SrTiO₃(110) covered by InGaO₃(101̄0), coincidence cell 3 was studied in ML-r2SCAN+rVV10 with HSE06 band edges, where its valence offset (film less substrate) equals -0.25 eV. hexagonal CdS(112̄0) covered by AlGaN₂(110) [wurtzite (10-10)] was studied in ML-r2SCAN+rVV10 with HSE06 band edges, where its valence offset (film less substrate) equals -0.50 eV. cubic PbTiO₃(100) covered by RbDyS₂(101̄4) was studied in ML-r2SCAN+rVV10 with HSE06 band edges (remark: 4f levels left out), where its valence offset (film less substrate) equals 1.02 eV. Cmcm BaPdS2(110) on Ibam SiS2(010), fit 2 was studied in ML-r2SCAN+rVV10 with HSE06 band edges, where its valence offset (film less substrate) equals 2.66 eV. Within ML-r2SCAN+rVV10 with HSE06 band edges, tetragonal BaTiO₃(110) covered by RbMnF₃(100), coincidence cell 2 is found to have a valence offset (film less substrate) of -0.07 eV. C2/m HgCdO2(100) on Pnna GeAsSe(001) was studied in ML-r2SCAN+rVV10 with HSE06 band edges, where its valence offset (film less substrate) equals -0.23 eV. Lu₂O₃(110) covered by BiOCl(001) was studied in ML-r2SCAN+rVV10 with HSE06 band edges, where its valence offset (film less substrate) equals -2.04 eV. Ba₃GeO(010) covered by AlP(110) was studied in ML-r2SCAN+rVV10 with HSE06 band edges, where its valence offset (film less substrate) equals -1.74 eV. Within ML-r2SCAN+rVV10 with HSE06 band edges, AgBr(100) covered by AlGaN₂(100) [wurtzite (11-20)] is found to have a valence offset (film less substrate) of -0.39 eV. Within ML-r2SCAN+rVV10 with HSE06 band edges, rhombohedral Al₂O₃(112̄3) covered by CuBr(110), coincidence cell 2 is found to have a valence offset (film less substrate) of 2.66 eV. F-43m InP(110) on Pnma Bi2S3(100) was studied in ML-r2SCAN+rVV10 with HSE06 band edges, where its valence offset (film less substrate) equals 0.96 eV. Within ML-r2SCAN+rVV10 with HSE06 band edges, Xe(111) covered by KNbO₃(100), coincidence cell 2 is found to have a valence offset (film less substrate) of 2.04 eV. NaBr(110) covered by KBr(110) was studied in ML-r2SCAN+rVV10 with HSE06 band edges, where its valence offset (film less substrate) equals -0.03 eV. RbLuS₂(101̄4) covered by BaZrO₃(100) was studied in ML-r2SCAN+rVV10 with HSE06 band edges, where its valence offset (film less substrate) equals -1.97 eV. Sr₂Ta₂O₇(010) covered by Sm₂O₂Se(011̄1) was studied in ML-r2SCAN+rVV10 with HSE06 band edges (remark: 4f levels left out), where its valence offset (film less substrate) equals 3.01 eV. Within ML-r2SCAN+rVV10 with HSE06 band edges, Y₆WO₁₂(112̄0) covered by RbBr(100) is found to have a valence offset (film less substrate) of -0.77 eV. R-3c TeO3(01-12) on R3m InSe(0001) was studied in ML-r2SCAN+rVV10 with HSE06 band edges, where its valence offset (film less substrate) equals -2.87 eV. Ar(110) covered by CaF₂(110) was studied in ML-r2SCAN+rVV10 with HSE06 band edges, where its valence offset (film less substrate) equals 2.18 eV. NaHoS₂(0001) covered by NaF(100) was studied in ML-r2SCAN+rVV10 with HSE06 band edges (remark: 4f levels left out), where its valence offset (film less substrate) equals -3.92 eV. Y₆WO₁₂(101̄1) covered by Bi₂O₂Te(112), coincidence cell 2 was studied in ML-r2SCAN+rVV10 with HSE06 band edges, where its valence offset (film less substrate) equals 2.80 eV. Within ML-r2SCAN+rVV10 with HSE06 band edges, P21/c Ba2TiO4(10-1) on 4H SiC(10-10) is found to have a valence offset (film less substrate) of -2.28 eV. Within ML-r2SCAN+rVV10 with HSE06 band edges, BaMg₂Sb₂(101̄1) covered by t-HfO₂(100), coincidence cell 2 is found to have a valence offset (film less substrate) of -4.04 eV. Within ML-r2SCAN+rVV10 with HSE06 band edges, GeSe(100) covered by hexagonal Si₃N₄(101̄0) is found to have a valence offset (film less substrate) of -1.59 eV. Pb₂O₃(101̄) covered by CrBr₃(0001) was studied in ML-r2SCAN+rVV10 with HSE06 band edges, where its valence offset (film less substrate) equals -1.04 eV.